Surrogate-model predictions

At the ML-estimated r2SCAN+rVV10 level, bismuth iridate (111) on magnesium(0001) shows an ideal work of separation of 3.07 J/m².
According to ML-estimated r2SCAN+rVV10, silica(001) [P4₁2₁2] on Cs₂P₃(001) has an ideal work of separation of 0.73 J/m².
At the ML-estimated r2SCAN+rVV10 level, Co₂AlSi₂(11-20) on vanadium(100) shows an ideal work of separation of 3.87 J/m².
At the ML-estimated r2SCAN+rVV10 level, Pt₃Ge₂(101) on Y₄C₅(110) shows an ideal work of separation of 2.38 J/m².
At the ML-estimated r2SCAN+rVV10 level, SrPd₅(10-10) on Ti₃O(0001) shows an ideal work of separation of 5.12 J/m².
At the ML-estimated r2SCAN+rVV10 level, HfW₂(110) on calcium fluoride (110) (remark: this method failed a lab check: work of separation) shows an ideal work of separation of 1.16 J/m².
According to ML-estimated r2SCAN+rVV10, gold(110) on barium zinc fluoride (010) (remark: this method failed a lab check: work of separation) has an ideal work of separation of 0.48 J/m².
According to ML-estimated r2SCAN+rVV10, R-3m Ge4As2Te7(0001) on R3m GeTe(11-20) has an ideal work of separation of 0.32 J/m².